Machine-learning estimates, not calculations

{"formula": "rock-salt MgO", "case": "complex of the Ca-on-Mg substitution and Ge on the Mg sublattice at nearest-neighbour separation", "xc": "ML-predicted HSE06", "equilibrium binding energy at the valence band's top [eV]": 0.05}